Estimated by a model fitted to DFT

| Crystal | System | Method | E_b (> 0 is attractive) for Ga_Si′ + Pt_Si′′ → (Ga_Si–Pt_Si)′′′ [eV] |
|---|---|---|---|
| 4H-SiC | Ga–Pt defect pair (Ga_Si–Pt_Si) | ML-HSE06 hybrid DFT | -0.8 |